Learned estimates of DFT results (not simulated directly).

Calculations on MnZn4Au3 (I4/mmm, tetragonal) with ML-r2SCAN yield a Drude plasma energy ħΩ_p of 6.68 eV.
With ML-r2SCAN, we obtain for Mn3Fe3Ni4PdPt (I4/m, tetragonal) a Drude plasma energy ħΩ_p of 4.65 eV.
Calculations on Mg5Ga6 (C2/m, monoclinic) with ML-r2SCAN yield a Drude plasma energy ħΩ_p of 5.85 eV.
With ML-r2SCAN, we obtain for Ni2Hf3B2N3 (I4/mmm, tetragonal) a Drude plasma energy ħΩ_p of 4.29 eV.
Calculations on Ba2Pt6SnGe (Fddd, orthorhombic) with ML-r2SCAN yield a Drude plasma energy ħΩ_p of 2.76 eV.
Calculations on Sr2La2Sc8CuMo3 (P4mm, tetragonal) with ML-r2SCAN yield a Drude plasma energy ħΩ_p of 2.24 eV.
Calculations on TiZn3Ga (Cmcm, orthorhombic) with ML-r2SCAN yield a Drude plasma energy ħΩ_p of 4.03 eV.
With ML-r2SCAN, we obtain for Mn5Nb3Hg2 (P321) a Drude plasma energy ħΩ_p of 2.22 eV.
Calculations on Ca4La10Y2Ir (Immm, orthorhombic) with ML-r2SCAN yield a Drude plasma energy ħΩ_p of 1.71 eV.
Calculations on V3Co2Ru6Zn (P-3m1) with ML-r2SCAN yield a Drude plasma energy ħΩ_p of 2.79 eV.
With ML-r2SCAN, we obtain for Y2Ag3Al4Ge (P-4m2) a Drude plasma energy ħΩ_p of 4.42 eV.
Calculations on Cs3Y2Zn2Ga2Ag2 (I-43m, cubic) with ML-r2SCAN yield a Drude plasma energy ħΩ_p of 2.13 eV.
With ML-r2SCAN, we obtain for LaNiAs (I41md) a Drude plasma energy ħΩ_p of 1.86 eV.
Calculations on VCrCu12Ge2Pd2 (Immm, orthorhombic) with ML-r2SCAN+rVV10 yield a Drude plasma energy ħΩ_p of 3.05 eV.
With ML-r2SCAN, we obtain for Ba14NbCo3W2 (P-62m, hexagonal) a Drude plasma energy ħΩ_p of 1.24 eV.
Calculations on CuSnB2Te4 (P2/m, monoclinic) with ML-r2SCAN+rVV10 yield a Drude plasma energy ħΩ_p of 3.08 eV.
Calculations on GdTi6Cu8Sn2Ge8 (Pmm2) with ML-r2SCAN yield a Drude plasma energy ħΩ_p of 2.44 eV.
With ML-r2SCAN, we obtain for Pd2CuAu (R3m, rhombohedral) a Drude plasma energy ħΩ_p of 6.04 eV.
With ML-r2SCAN, we obtain for NdNi4Si (Cmmm) a Drude plasma energy ħΩ_p of 4.25 eV.
Calculations on Mg4AuGe (P4/mmm, tetragonal) with ML-r2SCAN yield a Drude plasma energy ħΩ_p of 4.94 eV.
With ML-r2SCAN, we obtain for Li6Pu2Hf3TiS12 (R3m) a Drude plasma energy ħΩ_p of 0.92 eV.
With ML-r2SCAN, we obtain for Ag4Mn3Ga2 (P-1) a Drude plasma energy ħΩ_p of 4.00 eV.
Calculations on Ca32In8Ag7O (R3m, rhombohedral) with ML-r2SCAN yield a Drude plasma energy ħΩ_p of 1.41 eV.
Calculations on Zr2TiMoSi2 (P-4m2, tetragonal) with ML-r2SCAN yield a Drude plasma energy ħΩ_p of 3.42 eV.